Values estimated by a neural network (not first-principles results):

[ML-r2SCAN+rVV10 with HSE06 band edges] rhombohedral GeTe(11-20) deposited on tetragonal Ga2AsP(100) [zincblende (110)]: conduction band offset ΔE_c (positive if lower in Ga2AsP) = -0.5 eV
[ML-r2SCAN+rVV10 with HSE06 band edges] monoclinic SrBi2O4(100) deposited on PbMnO3(100) [P4mm]: conduction band offset ΔE_c (positive if lower in PbMnO3) = 0.9 eV